{"compound": "Tb5Ca24", "space_group": "I-43m", "method": "ML-r2SCAN meta-GGA", "bulk modulus K [GPa]": 19.1}
{"compound": "amorphous Si83Ti17 oxynitride with 14% N", "method": "ML-r2SCAN meta-GGA", "remark": "a learned potential made the glass", "per-atom formation energy [eV per atom]": -2.62}